Q: What does ML-r²SCAN shifted to the HSE06 gap give for Ca8Ti15SiO40 (Cm)?
A: The predicted absorption onset energy minus bandgap is 0.16 eV.

Q: What does ML-r²SCAN give for SrPt2Cu3 (P6/mmm)?
A: The interband part of Im ε(ω) at a photon energy of 1 eV is 26.

Task: estimate the ML-r²SCAN+rVV10 result for a Ni3B(010)/IrF3(11-20) junction.
Answer: potential step due to the interface dipole -2.6 eV

Q: What does ML-r²SCAN give for Ca10MgW4O20 (I4/m)?
A: The zero-point vibrational energy (ZPVE) is 61 meV atom⁻¹.

Task: estimate the ML-r²SCAN result for LaZrZn4 (P6/mmm).
Answer: unscreened Drude ħω_p 3.4 eV

Q: What does ML-r²SCAN+U give for In2SiO4 (Imma) (at a temperature of 300 K)?
A: The percentage share of four-phonon interactions in the scattering of heat-conducting phonons is 9.

Task: estimate the ML-r²SCAN+rVV10 result for Ba2Na3Se2S2 (I4/mmm).
Answer: Poisson's coefficient ν 0.27

Q: What does ML-r²SCAN give for RuTi3Se6 (R-3)?
A: The reflectivity at 633 nm is 40 %.

Q: What does ML-r²SCAN shifted to the HSE06 gap+SOC give for Rb3Pb2P7O21 (P-1)?
A: The Abbe value is 48.

Q: What does ML-r²SCAN give for GdRu2B2C (I4/mmm)?
A: The interband part of Im ε(ω) at a photon energy of 0.5 eV is 48.

Q: What does ML-r²SCAN give for Na3BeBSi2O8 (P2_12_12) (at a temperature of 300 K)?
A: The percentage share of four-phonon interactions in the scattering of heat-conducting phonons is 11.

Q: What does ML-r²SCAN+rVV10 shifted to the HSE06 gap give for PbSnSe2 (Pm)?
A: The index of refraction n for 589 nm light is 5.0.

Task: estimate the ML-r²SCAN result for Cu8Pd7Ru2Rh7 (I-4m2).
Answer: transport spin polarisation 9 %

Q: What does ML-r²SCAN give for RbSm2CuS4 (Cmcm) (at a temperature of 300 K)?
A: The percentage contribution of tunneling to thermal conductivity is 5.

Task: estimate the ML-r²SCAN result for TiNi2Zn (P6_3/mmc).
Answer: reflectivity at 650 nm 54 %

Task: estimate the ML-r²SCAN result for Ta2Ni3Ga (Pmmn).
Answer: maximum on-site magnetic moment 0.35 μ_B